Machine-learning estimates, not calculations

orthorhombic Ir₃Si₄(100)/orthorhombic La₃TaO₇(001) junction / surrogate r2SCAN+rVV10 (remark: this method failed a lab check: work of separation) / work of separation W_sep: 2.24 J m-2
Fd-3m LaRu2(110) on Ama2 Sr2GeSe4(010) / surrogate r2SCAN+rVV10 (remark: this method failed a lab check: work of separation) / work of separation W_sep: 1.36 J m-2
hexagonal NbSi₂(0001)/orthorhombic SrCaGe(001) junction / surrogate r2SCAN+rVV10 (remark: this method failed a lab check: work of separation) / work of separation W_sep: 1.6 J m-2
hexagonal TaB₂(10-11)/rhombohedral NaRhO₂(0001) junction / surrogate r2SCAN+rVV10 (remark: this method failed a lab check: work of separation) / work of separation W_sep: 0.86 J m-2
pyrochlore Ca₂Nb₂O₇(110)/monoclinic SrBi₂O₄(100) junction / surrogate r2SCAN+rVV10 / work of separation W_sep: 0.51 J m-2
tetragonal Sn(100)/trigonal CdAs₂O₆(10-11) junction / surrogate r2SCAN+rVV10 (remark: this method failed a lab check: work of separation) / work of separation W_sep: 0.77 J m-2
fcc Co(111)/hexagonal Sc₅Si₃(0001) junction / surrogate r2SCAN+rVV10 / work of separation W_sep: 3.41 J m-2
monoclinic Ni₅Ge₃(100)/A15 Cr₃Si(110) junction / surrogate r2SCAN+rVV10 / work of separation W_sep: 5.41 J m-2
rhombohedral Ga₂O₃(10-11)/trigonal TiS₂(0001) junction / surrogate r2SCAN+rVV10 / work of separation W_sep: 0.43 J m-2
orthorhombic SrSn(010)/tetragonal Pr₂O₂Te(101) junction / surrogate r2SCAN+rVV10 (remark: this method failed a lab check: work of separation) / work of separation W_sep: 0.72 J m-2
orthorhombic PtGe₂(110)/hexagonal TaB₂(10-11) junction / surrogate r2SCAN+rVV10 / work of separation W_sep: 2.15 J m-2
cubic Ir(111)/hexagonal La(0001) junction / surrogate r2SCAN+rVV10 / work of separation W_sep: 4.39 J m-2
Co(0001) coating on Ti-terminated 312 MAX-type Ti₃AlC₂(0001) / surrogate r2SCAN+rVV10 (remark: this method has passed no lab check, and failed one on pairs that react) / work of separation W_sep: 4.84 J m-2
fcc Ag(110)/tetragonal Co₂B(101) junction / surrogate r2SCAN+rVV10 / work of separation W_sep: 2.52 J m-2
hexagonal AuSn(10-10)/orthorhombic SrSnO₃(010) junction / surrogate r2SCAN+rVV10 (remark: this method failed a lab check: work of separation) / work of separation W_sep: 1.19 J m-2
orthorhombic Nb₃B₄(101)/GaSe(0001) [P6₃/mmc] junction / surrogate r2SCAN+rVV10 (remark: this method failed a lab check: work of separation) / work of separation W_sep: 1 J m-2
fcc Ag(100)/tetragonal TiSb₂(110) junction / surrogate r2SCAN+rVV10 / work of separation W_sep: 1.71 J m-2
P4/nmm ZrS(001) on F-43m AlSb(110) / surrogate r2SCAN+rVV10 (remark: this method failed a lab check: work of separation) / work of separation W_sep: 0.38 J m-2
cubic ZnS(110)/MoSi2-type OsAl₂(101) junction / surrogate r2SCAN+rVV10 / work of separation W_sep: 1.68 J m-2
orthorhombic HfTe₅(010)/trigonal La₂O₂S(0001) junction / surrogate r2SCAN+rVV10 (remark: this method failed a lab check: work of separation) / work of separation W_sep: 0.31 J m-2
orthorhombic NiSi(011)/orthorhombic AlGaN₂(010) [wurtzite (10-10)] junction / surrogate r2SCAN+rVV10 (remark: this method failed a lab check: work of separation) / work of separation W_sep: 3.01 J m-2
tetragonal Nb₃Si₂(100)/cubic CoGa(110) junction / surrogate r2SCAN+rVV10 / work of separation W_sep: 3.35 J m-2
bcc Ta(110)/hexagonal KSnAs(10-10) junction / surrogate r2SCAN+rVV10 (remark: this method failed a lab check: work of separation) / work of separation W_sep: 2.07 J m-2
monoclinic ZrTe₃(10-1)/tetragonal TaP(001) junction / surrogate r2SCAN+rVV10 / work of separation W_sep: 2.66 J m-2
hexagonal La(0001)/monoclinic Co₂Al₉(101) junction / surrogate r2SCAN+rVV10 / work of separation W_sep: 2.94 J m-2
Sn(100) on B-ended MgB2(10−14) (aluminium diboride structure) / surrogate r2SCAN+rVV10 (remark: this method has passed no lab check, and failed one on pairs that react) / work of separation W_sep: 1.33 J m-2
cubic YZn(110)/orthorhombic V₆Si₅(110) junction / surrogate r2SCAN+rVV10 / work of separation W_sep: 3.02 J m-2
trigonal BaMg₂P₂(0001)/orthorhombic SrCaSi(100) junction / surrogate r2SCAN+rVV10 / work of separation W_sep: 1.07 J m-2
fcc Co(100)/tetragonal CoPt(001) junction / surrogate r2SCAN+rVV10 / work of separation W_sep: 4.72 J m-2
Im-3m W(100) on P-43m Cu3TaS4(100) / surrogate r2SCAN+rVV10 (remark: this method failed a lab check: work of separation) / work of separation W_sep: 2.47 J m-2
I4/m Ti5Te4(100) on P-6m2 TaN(10-11) / surrogate r2SCAN+rVV10 / work of separation W_sep: 1.66 J m-2
orthorhombic Nb₃B₄(101)/monoclinic NbTe₂(20-1) junction / surrogate r2SCAN+rVV10 / work of separation W_sep: 1.9 J m-2